Predictions of a model fitted to DFT for possibly hypothetical materials:

With ML-r²SCAN+rVV10 with HSE06 band edges, we obtain for a Bi(0001)/layered boron nitride-structured BN(0001) stack an n-type Schottky barrier of 2.93 eV.

With ML-r²SCAN+rVV10 with HSE06 band edges, we obtain for a V(110)/MgTiO3(0001) stack an n-type Schottky barrier of 0.44 eV.

Calculations on a CuPd(110)/LiF(001) stack with ML-r²SCAN+rVV10 with HSE06 band edges yield an n-type Schottky barrier of 6.39 eV.

With ML-r²SCAN+rVV10 with HSE06 band edges, we obtain for an Ag(001)/rutile-structured SiO2(110) stack an n-type Schottky barrier of 3.09 eV.

With ML-r²SCAN+rVV10 with HSE06 band edges, we obtain for a Nb(110)/InTaO4(010) stack an n-type Schottky barrier of 1.15 eV.

With ML-r²SCAN+rVV10 with HSE06 band edges, we obtain for a Ba(110)/NaTaO3(001) stack an n-type Schottky barrier of -0.11 eV.

Calculations on an Y(0001)/polar orthorhombic hafnia-structured ZrO2(100) stack with ML-r²SCAN+rVV10 with HSE06 band edges yield an n-type Schottky barrier of 0.98 eV.

Calculations on a Pd(111)/CaO(110) stack with ML-r²SCAN+rVV10 with HSE06 band edges yield an n-type Schottky barrier of 2.76 eV.

Calculations on a Pd(001)/InTaO4(010) stack with ML-r²SCAN+rVV10 with HSE06 band edges yield an n-type Schottky barrier of 2.33 eV.

Calculations on a Rh(111)/corundum-structured In2O3(11−20) stack with ML-r²SCAN+rVV10 with HSE06 band edges yield an n-type Schottky barrier of -0.15 eV.

With ML-r²SCAN+rVV10 with HSE06 band edges, we obtain for a Nb(110)/corundum-structured In2O3(01−12) stack an n-type Schottky barrier of -0.65 eV.

Calculations on Os(0001) on BeO(10−10) (wurtzite structure) with ML-r²SCAN+rVV10 with HSE06 band edges yield an n-type Schottky barrier of 5.64 eV.

With ML-r²SCAN+rVV10 with HSE06 band edges, we obtain for an In(101)/SnO(001) stack an n-type Schottky barrier of -0.36 eV.

With ML-r²SCAN+rVV10 with HSE06 band edges, we obtain for a TiAl(101)/Ca-terminated CaZrO3(010) stack an n-type Schottky barrier of 1.00 eV.

With ML-r²SCAN+rVV10 with HSE06 band edges, we obtain for Ru(0001) on NaTaO3(120) (orthorhombic perovskite structure) an n-type Schottky barrier of 0.53 eV.

Calculations on a Sb(0001)/CuAlO2(01−12) stack with ML-r²SCAN+rVV10 with HSE06 band edges yield an n-type Schottky barrier of 1.86 eV.

With ML-r²SCAN+rVV10 with HSE06 band edges, we obtain for Mo(110) on SnO2(101) (rutile structure) an n-type Schottky barrier of -0.31 eV.

Calculations on a Cu(111)/YF3(001) stack with ML-r²SCAN+rVV10 with HSE06 band edges yield an n-type Schottky barrier of 4.50 eV.

With ML-r²SCAN+rVV10 with HSE06 band edges, we obtain for TiN(001) on BaF2(110) (fluorite structure) an n-type Schottky barrier of 1.92 eV.

Calculations on a Ni(001)/PbWO4(101) stack with ML-r²SCAN+rVV10 with HSE06 band edges yield an n-type Schottky barrier of 1.86 eV.

Calculations on TiN(001) on BaO(001) (rock salt structure) with ML-r²SCAN+rVV10 with HSE06 band edges yield an n-type Schottky barrier of 0.32 eV.

With ML-r²SCAN+rVV10 with HSE06 band edges, we obtain for an Ir(001)/MgSiN2(100) stack an n-type Schottky barrier of 3.47 eV.

Calculations on an Ir(111)/corundum-structured In2O3(0001) stack with ML-r²SCAN+rVV10 with HSE06 band edges yield an n-type Schottky barrier of 0.42 eV.

With ML-r²SCAN+rVV10 with HSE06 band edges, we obtain for Cu(001) on BeO(10−10) (wurtzite structure) an n-type Schottky barrier of 5.17 eV.